{"compound": "hexagonal lutetium rhodium copper boride (LuRh3CuB)", "space_group": "P6/mmm, No. 191", "system": "(0001) facet", "method": "ML-r2SCAN", "ΔE_S* (r2SCAN) [eV]": -2.6}
{"compound": "Y2Hf2O7", "space_group": "P21/c", "system": "(10-2) surface", "method": "an ML model of the study of adsorption in HSE06 (starting from r2SCAN's structures)", "HSE06 adsorption energy of OH [eV]": 1.5}
{"compound": "trigonal Mn9 P8 Pb3 Se4", "space_group": "P-3m1, No. 164", "system": "(10-12) facet", "method": "an ML model of the study of adsorption in HSE06+D4 (starting from r2SCAN's structures)", "HSE06+D4 adsorption energy of hydrogen [eV]": -0.3}
{"compound": "Co5Ta", "space_group": "P-62m", "system": "(0001) surface", "method": "ML-r2SCAN", "DFT-r2SCAN NH3 adsorption energy [eV]": -1.1}